Approximate values from a learned model for possibly hypothetical materials:

ML-r²SCAN predicts that NaGaTi2O6 [C2/c] has a volume of 12.4 Å³ per atom.